Estimates, from a fitted model

# ML-estimated formation enthalpy [eV/atom]; ML-estimated highest zone-centre phonon frequency [cm-1]; ML-estimated shear modulus [GPa]
GdFe<sub>0.75</sub>Co<sub>0.25</sub>O<sub>2.968</sub>, -2.8 670 76
Ag<sub>3</sub>PS<sub>3</sub>, -0.23 500 8.6
BiO<sub>0.29</sub>Se<sub>0.71</sub>I, -0.52 390 13.7
Ta1.49Ir0.51, -0.47 260 127
RbFeBr<sub>4</sub>, -1.2 270 5.2
LaRu6, 0.03 280 73
ordered In<sub>0.6</sub>Ga<sub>0.4</sub> (P-3m1, trigonal), -0.03 140 10.4
CeTl<sub>3</sub>I<sub>6</sub>, -1.1 140 6.9
CaIn3, -0.41 170 20.2
AgH<sub>2</sub>IO, -0.65 2200 7.2
Cd<sub>2</sub>SiH<sub>2</sub>O<sub>5</sub>, -1.8 2500 28.1
Nb<sub>0.98</sub>Ta<sub>0.02</sub>N<sub>1.06</sub>, -1.2 590 164
Er<sub>2</sub>TeO<sub>2</sub>, -3.2 490 42.6
PIr (Pnma, orthorhombic), -0.60 480 96
Bi<sub>3</sub>WCl<sub>3</sub>O<sub>6</sub>, -1.6 780 29.0
MgBi, -0.27 190 15.9